Output of a DFT surrogate

ML-r²SCAN run on Ni3Nb gate on a-Al2O3 (remark: a learned potential made the glass) finished: work of adhesion W_ad for rigid separation = 1.8 J/m^2
ML-HSE06 with spin–orbit coupling run on AlP0.6875As0.3125/Zn0.5Cd0.3125Mg0.1875Te interface, pseudomorphic on Zn0.5625Cd0.4375Se(110) (remark: this method failed a lab check) finished: ΔE_v (AlAs0.3125P0.6875 relative to Zn0.5Cd0.3125Mg0.1875Te) = -0.7 eV